ML estimates:

When Hf2Ti10Cu5Ni (P4_2/mmc) is calculated with ML-r2SCAN meta-GGA, the shear modulus μ is 60 GPa.
When a (10-11) slab of thorium nitride (P6_3/mmc) is calculated with ML-r2SCAN meta-GGA, the work function is 2.94 eV.
When Fm-3m MnSe(100) on Pnma Sb2S3(100) is calculated with ML-r2SCAN+rVV10 with HSE06 band edges, the valence-band edge of MnSe above that of Sb2S3 is 1.23 eV.
We ran ML-r2SCAN meta-GGA on a (100) slab of Ti2Nb2In (C2/m) and found that its F adsorption energy (r2SCAN) is -2.57 eV.
We ran ML-r2SCAN+rVV10 with HSE06 band edges on Fm-3m Ir(111) on I-4 ZnGa2Se4(100) (remark: this method failed a lab check) and found that its n-type SBH is 1.57 eV.
When In2SbTe (P4/mmm) is calculated with ML-r2SCAN+rVV10, the plasma frequency is 6.13 eV.
When I4/mmm TiAl3(001) on Cm AlGa3N4(010) [wurtzite (11-20)] is calculated with ML-r2SCAN+rVV10 with HSE06 band edges (remark: this method failed a lab check), the n-type SBH is 1.18 eV.
When Li3Ti4ZnCl6F12 (C2/c) is calculated with ML-r2SCAN+U, the effective mass of a hole (m*h) is 21.3 m₀.
We ran ML-r2SCAN+rVV10 on MgBe2S3 (Cc) and found that its E_f is -1.32 eV per atom.
We ran ML-r2SCAN meta-GGA on a stack with a mixed oxide of neodymium (75%) and calcium (25%) between amorphous SiO2 and amorphous HfO2 (remark: a learned potential made the glass; this method failed a lab check; the HfO2 is largely crystalline) and found that its shift in threshold voltage is -0.693 V.
We ran ML-r2SCAN+rVV10 on Be3TeS2 (Cmc21) (temperature: 300) and found that its average lattice thermal conductivity κL at 300 K without isotope scattering (Boltzmann transport equation, r2SCAN) is 41 W/(m·K).
When Sc4CuS3 (P4/mmm) is calculated with ML-r2SCAN meta-GGA, the bulk resistivity at room temperature is 48 uOhm cm.